Estimates for ideal, clean interfaces

surrogate r2SCAN+rVV10 gives body-centered tetragonal In (110)/cubic TiPtGe (100) (remark: this method failed a lab check: work of separation) a work of separation W_sep of 2 J/m².